Compound  Symmetry  System  Method  Work function [eV]
RhCo4Ru  Cmmm  (111)-oriented surface  ML-r2SCAN  4.66
ZnAl  P21/m  (10-3)-oriented surface  ML-r2SCAN  4.19
BaSr2Pt  P-6  (10-11)-oriented surface  ML-r2SCAN+rVV10  2.50
Ca5Pd2Au  I4/mcm  (105)-oriented surface  ML-r2SCAN  2.85
YTi2Sn2  I4/mmm  (112)-oriented surface  ML-r2SCAN  4.16
Sc2Fe3V  Cmcm  (010) surface  ML-r2SCAN  3.38
VTiIr  P63/mmc  (11-24)-oriented surface  ML-r2SCAN  4.09
SrLaSb2  R-3m  (10-14)-oriented surface  ML-r2SCAN  4.13
CoAlSi  P21/m  (100)-oriented surface  ML-r2SCAN  4.53
Al4Zn2O  C2/m  (001) surface  ML-PBEsol  4.42
HoAuSn  I4/mmm  (301)-oriented surface  ML-r2SCAN  4.06
CaPaSiI3  P-3m1  (0001)-oriented surface  ML-r2SCAN  4.26